Cu₂MgGeTe₄(010) surface (space group Pmn2₁)
functional: ML-r2SCAN+rVV10
surface energy σ: 0.31 J/m²

Sr₂Ac₃LaSc₂O₁₁(001) surface (space group P1̄)
functional: ML-r²SCAN
surface energy σ: 1.02 J/m²

Sc9As2N4O3 (space group P-3m1), (10-12) surface
functional: ML-GGA-PBEsol
surface energy σ: 1.35 J/m²

NbWMo₄(301̄) surface (space group P2/m)
functional: ML-GGA-PBEsol
surface energy σ: 3.29 J/m²

Cr2Ir3N (space group P63/mmc), (0001) surface
functional: ML-r²SCAN
surface energy σ: 2.08 J/m²

K2InGaAl4 (space group P21), (100) surface
functional: ML-r2SCAN+rVV10
surface energy σ: 0.52 J/m²

Zr2SnN4 (space group Fd-3m), (111) surface
functional: ML-r2SCAN+rVV10
surface energy σ: 2.15 J/m²

Y₆PtZn₅(001) surface (space group Cmmm)
functional: ML-r²SCAN
surface energy σ: 1.30 J/m²

MgIr2Al3 (space group Cmmm), (061) surface
functional: ML-r²SCAN
surface energy σ: 1.48 J/m²

BaBiYTiO6 (space group Pmc21), (110) surface
functional: ML-r2SCAN+U
surface energy σ: 0.90 J/m²

NH₆AsO₄(110) surface (space group I4̄2d)
functional: ML-r²SCAN
surface energy σ: 0.30 J/m²

Ti₅NbGa₄(110) surface (space group P4/mmm)
functional: ML-r²SCAN
surface energy σ: 1.76 J/m²

Ti₃Sb₂Ge₃C(101̄0) surface (space group P6₃/mcm)
functional: ML-r2SCAN+rVV10
surface energy σ: 0.96 J/m²

Mo3TeS5 (space group C2/c), (010) surface
functional: ML-r2SCAN+rVV10
surface energy σ: 1.45 J/m²

FVN₂(001) surface (space group P4/mmm)
functional: ML-r²SCAN
surface energy σ: 0.34 J/m²

Pt₁₂Ge₃Sb(112) surface (space group P4/mmm)
functional: ML-r²SCAN
surface energy σ: 1.28 J/m²